Estimates from a network trained on simulations for possibly hypothetical materials:

Rh5Ge3 in P63/mcm
functional: ML-r2SCAN
estimated band gap: 0.0 eV

YZrNi4 in P63mc, (21-30) surface
functional: ML-r2SCAN
work function: 3.6 eV

O26 Si4 Sr3 Ta6 in P6̄2m, No. 189, Hᵢ defect, in the growth that favours it most
functional: ML-r2SCAN with HSE06 band edges
remark: further charges may be stable
formation energy with Fermi level in mid gap: -0.5 eV

O6 U1 V2 in P1̄, No. 2, Cuᵢ defect
functional: ML-DD-RSH-CAM
remark: further charges may be stable
transition level above valence band (0/-1): 2.6 eV

Mo3 Tc1 V4 in Pmmm, No. 47, (1 2 0)-oriented surface
functional: ML-r2SCAN
surface energy: 3.2 J/m2

N4 Nb1 Y1 in I4₁/a, No. 88, V(Y) defect, in the growth that favours it most
functional: ML-r2SCAN with HSE06 band edges
remark: further charges may be stable
formation energy with Fermi level in mid gap: 4.6 eV

C₁₅H₁₅ClN₄O₄ in P1̄, No. 2, V(N) defect
functional: ML-r2SCAN with HSE06 band edges
remark: further charges may be stable
transition level above valence band (0/-1): 2.5 eV

BaCaPrBiO6 in P-1
functional: ML-r2SCAN+rVV10
mean electron effective mass: 0.8 m_e

Ga2 Hf2 Mg1 Se8 in P6₃/mmc, No. 194, (0001)-oriented surface
functional: ML-r2SCAN+rVV10
ionization energy: 5.7 eV

Ba3Sr3Sc2In2N8 in P63mc, In on Ba's site
functional: ML-DD-RSH-CAM
remark: further charges may be stable
transition level above valence band (0/-1): 1.9 eV

La3In5O12 in Ia-3d, (110) surface, from the bulk band edges
functional: ML-HSE06
ionization energy: 6.7 eV

GePN3 in P21
functional: ML-r2SCAN, averaged at 300 K, over all directions
mean hole mass: 2.3 mₑ